ML estimates for possibly hypothetical materials

formula	symmetry	theory	plasma frequency [eV]
SrTl21Ni29Bi7As	P-62m	ML-r2SCAN meta-GGA	2.75